CaBiUO2 in #107
functional: ML-r2SCAN meta-GGA
Drude plasma frequency: 3.9 eV

Ba40Ce4Y7ZrPt28 in #38
functional: ML-r2SCAN meta-GGA
Drude plasma frequency: 1.4 eV

MgRuAs in Pnma
functional: ML-r2SCAN meta-GGA
Drude plasma frequency: 3.5 eV

SrZn8 in #139
functional: ML-r2SCAN meta-GGA
Drude plasma frequency: 6.1 eV

LaRh2Si2 in #129
functional: ML-r2SCAN meta-GGA
Drude plasma frequency: 3.9 eV

Sc2MnLa3 in #123
functional: ML-r2SCAN meta-GGA
Drude plasma frequency: 2.8 eV

SrLa5Sc4Ag6Mo3 in #156
functional: ML-r2SCAN meta-GGA
Drude plasma frequency: 2.1 eV

Mg5Ag2In4 in #187
functional: ML-r2SCAN meta-GGA
Drude plasma frequency: 6.1 eV